ZnSiAs₂ (I4̄2d), lithium dopant on a zinc site (Li_Zn) by ML-HSE (remark: further charges may be stable) -> (0/-) defect level above the top of the valence band 0.0 eV
amorphous SrO-doped TeO₂ (16 mol% SrO) by ML-r²SCAN (remark: a learned potential made the glass) -> estimated bandgap with tail states 2.4 eV
Pb₄Te₃Cl (I4/mmm), neutral chlorine vacancy defect (Vac_Cl), Cl-rich by ML-r2SCAN+rVV10 -> formation energy E_f 2.5 eV
La₃AgO₅ (Pbcm) by ML-r2SCAN+U -> effective mass of a hole (m*_h) 3.0 m_0
Ti2RhP2 (C2/m), (001) surface by ML-r²SCAN -> surface energy per unit area 1.5 J/m2
Ti3Ta4C7 (R3) by ML-r²SCAN -> E_f -0.9 eV per atom
FeCu7 (Fm-3m) by ML-r2SCAN, quasi-harmonic to first order -> average linear CTE at 300 K (r2SCAN) 15 ppm/°C
hexagonal Ti(0001) deposited on orthorhombic PbZrO₃(001) by ML-r2SCAN+rVV10 with HSE06 band edges (remark: this method failed a lab check) -> E_c − E_F at the interface 0.2 eV
Ge₂Se(010) surface (Cmcm) by ML-r2SCAN+D4 -> electron work function 4.7 eV
GdNiO2 (P212121) by ML-r²SCAN -> ε_elec from r2SCAN 6.7
Dy₃Y₆Sc₆B₂As₃C₃ (P2₁/c) by ML-r²SCAN -> plasma frequency ω_p 1.5 eV
CaYLiSe2S (Cmcm), Li migration by the interstitial mechanism, charge: 1, path: the easiest by ML-HSE06 on a learned potential's paths -> E_m 0.5 eV
thallium in titanium at 650 K by ML-r²SCAN -> grain-boundary segregation free energy ΔG_seg -0.3 eV
Ag₃InTiTe₄ (P4̄3m) by ML-HSE -> estimated energy gap 1.7 eV
Cs₂RbCrH₆ (Fm3̄m) by ML-r²SCAN -> compression modulus 19 GPa
film of ZrGa₂ on AlGaN₂(0001) by ML-r2SCAN with HSE06 band edges (remark: this method failed a lab check) -> E_c − E_F at the interface 1.6 eV